* TaNb2Ge2 [P4/mbm], (310)-oriented surface: ML-r2SCAN meta-GGA workfunction 4.25 eV
* FeZnGa [P-3m1], (01-12)-oriented surface: ML-RPBE ΔE_CH3* (RPBE) 0.90 eV
* Ti5Si3 [I4/mcm], (112) surface: an ML model of the study of adsorption in HSE06+D4 (starting from r2SCAN's structures) E_ads of CO (HSE06+D4) -3.51 eV
* monolayer MoSi2N4 on Co(10-10): ML-r2SCAN+rVV10 work of separation without relaxation 0.55 J m⁻²